Machine-learning estimates, not calculations

## α-Al2O3, I_O-Ti_Al complex
ML-predicted HSE06 results
remark: shallow levels aren't counted
ε(0/-2) measured down from the conduction band edge: 0.5 eV

## beta-Ga2O3 [C2/m], extra C atom between lattice sites and a single F interstitial side by side
estimated HSE06 results
remark: shallow levels aren't counted
transition level below conduction band (+1/0): 1.17 eV